Machine-learning estimates, not calculations

crystal; method; ideal work of separation (W_sep) [J/m²]
I4/mmm Th2N2Te(101) on P63/mmc YSF(0001); ML-estimated r2SCAN+rVV10; 1.68